Surrogate-model predictions

| Crystal | System | Method | Binding energy of the complex (positive = bound) for neutral pair from neutral constituents [eV] |
|---|---|---|---|
| 2H-MoS2 | gallium–germanium defect pair (Ga_Mo–Ge_Mo) | ML-HSE | 0.23 |